| Crystal | Space group | System | Theory | Lattice thermal conductivity [W/(m K)] |
|---|---|---|---|---|
| Li4Ba3F10 | P-1 | at 300 K | ML-r2SCAN+U | 1.20 |
| monoclinic Ba2GaH7 | C2/c, no. 15 | at 300 K | ML-DFT-r2SCAN | 2.62 |
| tetragonal Br2GaBS4 | I-4, no. 82 | at 300 K | ML-DFT-r2SCAN | 1.23 |
| tetragonal Ca5Se4S | I4/mmm, no. 139 | at 300 K | ML-r2SCAN+rVV10 | 11.5 |
| monoclinic K2S2O5 | P21/m, no. 11 | at 300 K | ML-DFT-r2SCAN | 0.73 |
| monoclinic Cs2ZrCl4F2 | C2/c, no. 15 | at 300 K | ML-DFT-r2SCAN | 0.62 |
| Ca10V6P4O35 | P21 | at 300 K | ML-DFT-r2SCAN | 1.09 |
| tetragonal CdSnAs2 | I-42d, no. 122 | at 300 K | ML-r2SCAN+rVV10 | 8.0 |